Rough figures, taken from calculations and perturbed at random

{"formula": "wurtzite gallium nitride", "case": "Zn-for-Ga substitution complexed with an O-for-N substitution (Zn(Ga)–O(N))", "xc": "approximate HSE06", "binding energy (positive if they attract) (O_N(+1) + Zn_Ga(-1) → O_N–Zn_Ga(0)) [eV]": 0.88}
{"formula": "monoclinic hafnium oxide", "case": "Y-for-Hf substitution complexed with a S-for-O substitution (Y(Hf)–S(O))", "xc": "approximate HSE06", "remark": "a level of S_O–Y_Hf may be missing", "binding energy (positive if they attract) (S_O(0) + Y_Hf(-1) → S_O–Y_Hf(-1)) [eV]": 0.44}
{"formula": "ordered Hf0.5Zr0.5O2", "sg": "Pc, No. 7", "case": "O vacancy complexed with a Sc-for-Hf substitution (V(O)–Sc(Hf)), ordered alloy phase", "xc": "approximate HSE06", "binding energy (positive if they attract) (Sc_Hf(-1) + v_O(0) → Sc_Hf–v_O(-1)) [eV]": 0.22}
{"formula": "alpha-alumina", "sg": "R-3c, No. 167", "case": "Ti-for-Al substitution complexed with a F-for-O substitution (Ti(Al)–F(O))", "xc": "approximate HSE06", "binding energy (positive if they attract) (F_O(-1) + Ti_Al(-1) → F_O–Ti_Al(-2)) [eV]": 0.28}
{"formula": "bixbyite indium oxide", "case": "Ge-for-In substitution complexed with a F-for-O substitution (Ge(In)–F(O))", "xc": "approximate HSE06", "binding energy (positive if they attract) (F_O(+1) + Ge_In(+1) → F_O–Ge_In(+2)) [eV]": -0.36}
{"formula": "diamond cubic silicon", "case": "Cr at an interstitial site complexed with substitutional B (Cr(i)–B(Si))", "xc": "approximate HSE06", "binding energy (positive if they attract) (Fermi level at the conduction band's bottom) [eV]": 0.69}
{"formula": "CaF2 (calcium fluoride)", "sg": "Fm-3m, No. 225", "case": "O-for-F substitution complexed with an O-for-F substitution (O(F)–O(F))", "xc": "approximate HSE06", "remark": "the host may rearrange around O_F(+1)", "binding energy (positive if they attract) (O_F(0) + O_F(+1) → O_F–O_F(+1)) [eV]": 3.99}
{"formula": "rocksalt magnesium oxide", "case": "B-for-Mg substitution complexed with a B-for-Mg substitution (B(Mg)–B(Mg))", "xc": "approximate HSE06", "binding energy (positive if they attract) (Fermi level at the valence band's top) [eV]": 0.48}
{"formula": "monoclinic zirconia", "case": "Sc-for-Zr substitution complexed with a Hf-for-Zr substitution (Sc(Zr)–Hf(Zr))", "xc": "approximate HSE06", "remark": "the host may rearrange around Sc_Zr(+1)", "binding energy (positive if they attract) (Hf_Zr(0) + Sc_Zr(+1) + h⁺ → Hf_Zr–Sc_Zr(+2)) [eV]": 0.09}
{"formula": "zircon-type hafnium silicate", "case": "O vacancy complexed with an Al-for-Si substitution (V(O)–Al(Si))", "xc": "approximate HSE06", "binding energy (positive if they attract) (Al_Si(0) + v_O(+2) → Al_Si–v_O(+2)) [eV]": 1.1}
{"formula": "rutile germanium dioxide", "sg": "P42/mnm, No. 136", "case": "H at an interstitial site complexed with a N-for-O substitution (H(i)–N(O))", "xc": "approximate HSE06", "binding energy (positive if they attract) (N_O(0) + H_i(+1) → N_O–H_i(+1)) [eV]": 0.01}
{"formula": "Si2N2O", "sg": "Cmc21", "case": "C on N's site next to O on N's site", "xc": "approximate HSE06", "remark": "C_N–O_N(0) has rearranged away from the named sites", "binding energy (positive if they attract) (between neutral defects) [eV]": 2.89}